Surrogate-model predictions

Crystal, Symmetry, Case, Theory, Result
wurtzite aluminium nitride, P6₃mc, Mo(Al)-Nᵢ associate, ML-DFT-HSE06, Eb for EF at midgap (energy released on pairing) 2.3 eV
rutile germanium(IV) oxide, P4₂/mnm, Fe(Ge)-Sr(Ge) associate, surrogate DFT-HSE06, Eb for Fe(Ge)⁺¹ + Sr(Ge)⁰ -> (Fe(Ge)–Sr(Ge))⁺¹ (energy released on pairing) 1.02 eV
MgO, Fm-3m, B on Mg's site next to Y on Mg's site, ML-DFT-HSE06, Eb for EF at the CBM (energy released on pairing) 1.84 eV
rhombohedral lanthanum aluminium oxide, R3̄c, Y(La)-Nᵢ associate, ML-DFT-HSE06, Eb for Y(La)⁰ + Nᵢ⁻¹ -> (Y(La)–Nᵢ)⁻¹ (energy released on pairing) 0.22 eV
monoclinic HfO2, P21/c, Ba on Hf's site next to Re on Hf's site, estimated DFT-HSE06, Eb for neutral defects (energy released on pairing) 4.42 eV
diamond cubic elemental silicon, -, Pd(Si)-Coᵢ associate, ML-DFT-HSE06, Eb for Pd(Si)⁰ + Coᵢ⁺¹ -> (Pd(Si)–Coᵢ)⁺¹ (energy released on pairing) 0.6 eV
θ-aluminum(III) oxide, -, C(Al)-In(Al) associate, surrogate DFT-HSE06, Eb for C(Al)⁺² + In(Al)⁰ -> (C(Al)–In(Al))⁺² (energy released on pairing) 0.26 eV
cubic gallium monoarsenide, -, Si(Ga)-Coᵢ associate, ML-DFT-HSE06, Eb for Si(Ga)⁺¹ + Coᵢ⁺¹ -> (Si(Ga)–Coᵢ)⁺² (energy released on pairing) -0.37 eV
4H-carborundum, -, C(Si)-In(Si) associate, ML-predicted DFT-HSE06, Eb for C(Si)⁰ + In(Si)⁰ -> (C(Si)–In(Si))⁰ (energy released on pairing) 0.52 eV
zincblende zinc monosulfide, -, Al(Zn)-Hf(Zn) associate, ML-DFT-HSE06, Eb for EF at the VBM (energy released on pairing) -0.73 eV
bixbyite In2O3, Ia-3, S on O's site next to Zn on In's site, estimated DFT-HSE06, Eb for S(O)⁺⁴ + Zn(In)⁺¹ -> (S(O)–Zn(In))⁺⁵ (energy released on pairing) 3.9 eV
β-trisilicon tetranitride, P6₃/m, As(N)-B(Si) associate, ML-estimated DFT-HSE06, Eb for As(N)⁺² + B(Si)⁰ + h⁺ -> (As(N)–B(Si))⁺³ (energy released on pairing) 2.89 eV
beta-gallium sesquioxide, C2/m, Li(Ga)-Fᵢ associate, ML-DFT-HSE06, Eb for EF at midgap (energy released on pairing) 0.24 eV
cubic yttrium sesquioxide, Ia3̄, Lu(Y)-Coᵢ associate, surrogate DFT-HSE06, Eb for Lu(Y)⁰ + Coᵢ⁺¹ -> (Lu(Y)–Coᵢ)⁺¹ (energy released on pairing) 0.1 eV
Cu2O, Pn-3m, Nb on Cu's site next to Si on Cu's site, ML-predicted DFT-HSE06, Eb for EF at the VBM (energy released on pairing) -0.93 eV
wurtzite GaN, P63mc, Be on Ga's site next to Br on N's site, surrogate DFT-HSE06, Eb for EF at the VBM (energy released on pairing) 1.6 eV
indium gallium zinc oxide, P2/m, "Ge(Zn)-Sn(Zn) associate, an ordered alloy", ML-DFT-HSE06, Eb for EF at the CBM (energy released on pairing) -0.26 eV
zincblende zinc monoselenide, F4̄3m, Ti(Zn)-V(Se) associate, ML-estimated DFT-HSE06, Eb for Ti(Zn)⁰ + V(Se)⁻² -> (Ti(Zn)–V(Se))⁻² (energy released on pairing) 0.94 eV
h-boron nitride, -, Br(N)-Cl(N) associate, ML-estimated DFT-HSE06, Eb for Br(N)⁰ + Cl(N)⁺² -> (Br(N)–Cl(N))⁺² (energy released on pairing) 0.28 eV
ceria (CeO2), Fm-3m, La on Ce's site next to P on Ce's site, ML-estimated DFT-HSE06, Eb for La(Ce)⁻¹ + P(Ce)⁺¹ -> (La(Ce)–P(Ce))⁰ (energy released on pairing) 0.56 eV
zircon (ZrSiO₄), -, Al(Si)-Cd(Si) associate, surrogate DFT-HSE06, Eb for neutral defects (energy released on pairing) 0.66 eV
molybdenite (moly disulfide), P6₃/mmc, W(Mo)-Zn(Mo) associate, ML-DFT-HSE06, Eb for EF at the VBM (energy released on pairing) -0.02 eV
alpha-quartz SiO2, P3221, Na on Si's site next to Sn on Si's site, ML-estimated DFT-HSE06, Eb for Na(Si)⁰ + Sn(Si)⁰ -> (Na(Si)–Sn(Si))⁰ (energy released on pairing) 0.86 eV
C, Fd-3m, "S on C's site next to interstitial vanadium (V, which isn't a vacancy)", ML-DFT-HSE06, Eb for S(C)⁺² + vanadiumᵢ⁺² -> (S(C)–vanadiumᵢ)⁺⁴ (energy released on pairing) -3.09 eV